Ag2UO2(PO4)2 [P-4m2]
functional: ML-r2SCAN
lattice contribution to the thermal conductivity at room temperature (directional average, single isotope per element, r2SCAN + BTE): 1.93 W/(m·K)

KMoP2O7 [P21/c], at 300 K
functional: ML-r2SCAN+U
κL (isotopically pure): 1.38 W/(m·K)

Hf9Zr3Zn2O26 [I2_12_12_1, No. 24], at 300 K
functional: ML-r2SCAN
κL (isotopically pure): 4.0 W/(m·K)

LaGe6Te7PIr2Ru3 [P1, No. 1]
functional: ML-r2SCAN
lattice contribution to the thermal conductivity at room temperature (directional average, single isotope per element, r2SCAN + BTE): 2.88 W/(m·K)

ErCu5RuSe2BrO12 [Cmcm, No. 63], at 300 K
functional: ML-r2SCAN
κL (isotopically pure): 2.58 W/(m·K)

CsAcBr4 [P-1, No. 2]
functional: ML-r2SCAN
lattice contribution to the thermal conductivity at room temperature (directional average, single isotope per element, r2SCAN + BTE): 0.36 W/(m·K)

CaPdP2O7 [C2/c], at 300 K
functional: ML-r2SCAN
κL (isotopically pure): 2.95 W/(m·K)

C28H32NiP2S2 [P-1, No. 2], temperature: 300
functional: ML-r2SCAN+rVV10
lattice contribution to the thermal conductivity at room temperature (directional average, single isotope per element, r2SCAN + BTE): 1.47 W/(m·K)

Na10Cd5Si2Ge3Te20 [P212121]
functional: ML-r2SCAN+rVV10
lattice contribution to the thermal conductivity at room temperature (directional average, single isotope per element, r2SCAN + BTE): 0.305 W/(m·K)

Na3KWO5 [P-1, No. 2], at 300 K
functional: ML-r2SCAN
κL (isotopically pure): 1.73 W/(m·K)

LiMgTiTaO6 [R3, No. 146], at 300 K
functional: ML-r2SCAN
κL (isotopically pure): 5.7 W/(m·K)

RaSr4Se5 [C2/m], at 300 K
functional: ML-r2SCAN+rVV10
κL (isotopically pure): 5.0 W/(m·K)